1. LiNa$_{2}$POS$_{3}$ in Cm, No. 8: ML-DFT-r2SCAN distance to the next conduction band 1.22 eV
2. Pr$_{3}$Si$_{2}$S$_{8}$Br in C2/c, No. 15: ML-DFT-r2SCAN distance to the next conduction band 0.05 eV
3. Sr3Y3Hg3As2Ir3Br20 in P-1: ML-r²SCAN+rVV10 distance to the next conduction band 0.19 eV
4. N$_{2}$XeF$_{14}$ in P1, No. 1: ML-r²SCAN+rVV10 distance to the next conduction band 0.08 eV
5. Fr2Cd2Se3 in R3: ML-DFT-r2SCAN distance to the next conduction band 1.53 eV
6. La$_{2}$Mo$_{4}$O$_{15}$ in P$\bar{1}$, No. 2: ML-DFT-r2SCAN distance to the next conduction band 0.01 eV
7. PtHfO$_{4}$ in I4$_{1}$md, No. 109: ML-DFT-r2SCAN distance to the next conduction band 0.30 eV
8. Ca$_{23}$InPaW$_{7}$O$_{48}$ in P$\bar{1}$, No. 2: ML-DFT-r2SCAN distance to the next conduction band 0.04 eV
9. AgMnO$_{2}$ in C2/m, No. 12: ML-DFT-r2SCAN distance to the next conduction band 1.79 eV
10. Cu2BaGeTeSe3 in Cm: ML-r²SCAN+rVV10 distance to the next conduction band 1.76 eV
11. La$_{4}$NbCr$_{3}$Cl$_{3}$O$_{16}$ in I4mm, No. 107: ML-DFT-r2SCAN distance to the next conduction band 0.02 eV
12. BeHgP$_{2}$S$_{5}$ in P$\bar{1}$, No. 2: ML-r²SCAN+rVV10 distance to the next conduction band 0.31 eV